Within ML-r2SCAN, PdGeO4 in #10 is found to have a hole effective mass of 1.92 m0.
Within ML-r2SCAN, the crystalline SrZrN2/a-Al2O3 interface, with 2 interfacial O atoms per nm² (remark: a learned potential made the glass; this method failed a lab check) is found to have an effective workfunction Φ_eff of 3.86 eV.
Within ML-HSE06+SOC, the AlxGa1−xSb (x = 0.0625)/In0.875Al0.125P0.6875Sb0.3125 interface on InAs(110) (remark: this method failed a lab check) is found to have a band offset CBM(In0.875Al0.125P0.6875Sb0.3125) − CBM(Al0.0625Ga0.9375Sb) of -0.50 eV.
Sc2Mn5Al5O16 in #1 was studied in ML-r2SCAN+U (remark: without LO-TO splitting), where its ω_max(Γ) equals 734 cm^-1.
Within ML-r2SCAN, PH10C6O9 in #5 is found to have an isotopically pure average lattice thermal conductivity at 300 K (r2SCAN, BTE) of 1.38 W/m-K.
Hf29.6Al8.8O40N21.6 glass was studied in ML-r2SCAN+rVV10 (remark: a learned potential made the glass), where its material density equals 8.76 g/cm3.
Within ML-r2SCAN, a (100) slab of Mg2Ni21B6 in #225 is found to have a WF of 4.57 eV.
Within ML-r2SCAN+rVV10, a PdBi2 contact to 1L PtS2 is found to have a work of separation without relaxation of 0.44 J m⁻².
MgZnTe2 in #156 was studied in ML-r2SCAN+rVV10 (remark: without LO-TO splitting), where its ω_max(Γ) equals 267 cm^-1.
Within ML-r2SCAN, Ca4Ir7Ge6 in #229 is found to have a formation energy of -0.66 eV per atom.
Within ML-r2SCAN+rVV10, Rb2MgTlSb2 in #119 is found to have a plasma energy ħω_p of 2.29 eV.
Ti3Ir on 4H-SiC(000-1) was studied in ML-r2SCAN with HSE06 band edges (remark: this method failed a lab check), where its electron Schottky barrier equals 1.06 eV.